Approximate values from a learned model for real and hypothetical materials

amorphous SiO2–Y2O3–Al2O3–Sc2O3 (60.1 mol% SiO2, 28 mol% Y2O3, 7.7 mol% Al2O3, 4.2 mol% Sc2O3) / ML-HSE (remark: a learned potential made the glass) / estimated gap with tail states: 5.70 eV
Y2Hg4As2W3O19(110) in C2, monoclinic / ML-r²SCAN / surface energy: 0.54 J/m²
Gd3S2I5 in Pnma / ML-r2SCAN+rVV10 / estimated band gap: 2.24 eV
Ra2SAs4 in Fdd2, orthorhombic, point defect Se_As / ML-r2SCAN+rVV10 with HSE06 band edges (remark: further charges may be stable) / transition level above valence band (+1/0): 0.67 eV